ML-r2SCAN meta-GGA gives GaRu8Ni4Si3 in R-3m a ν of 0.306.

ML-r2SCAN meta-GGA predicts that GdIn3B4O12 in Cm has a centroid of the phonon DOS of 513 cm^-1.

ML-r2SCAN meta-GGA gives Ga2Ir2FeRuTa2 in P-4m2 an atomization energy per atom of 6.38 eV per atom.

ML-r2SCAN with spin–orbit coupling predicts that NaBaAsSe4 in P21/m has a conduction-band spin splitting Δ_c of 0.0 meV.

ML-r2SCAN meta-GGA predicts that ScAuGa2 in Cmcm has an interband ε_2 at 0.5 eV of 29.4.

ML-r2SCAN meta-GGA predicts that CuFeSrAs2 in P3m1 has a J_s of 0.000 T.

ML-r2SCAN meta-GGA gives Zn2Pd7La3 in R-3m an interband ε_2 at 5 eV of 7.10.

ML-r2SCAN+rVV10 and r2SCAN gives BaSrAgAs in F-43m a max. e31,f (clamped film) of 0.143 C/m².

ML-r2SCAN meta-GGA gives Ga4Al4Ca3 in Immm a cell volume per atom of 21.0 Å3/atom.

ML-r2SCAN meta-GGA gives Na4Ga3Hf3O12I in P-43n (at 300 K) a lattice thermal diffusivity (D_lat) of 1.23 mm²/s.

ML-r2SCAN with spin–orbit coupling predicts that C32H34B2N4O4 in P-1 has a conduction-band spin splitting Δ_c of 0.0 meV.

ML-r2SCAN meta-GGA predicts that Rh9Pd4Ag2TiHf2 in R-3m has a transverse sound velocity of 2.57 km s⁻¹.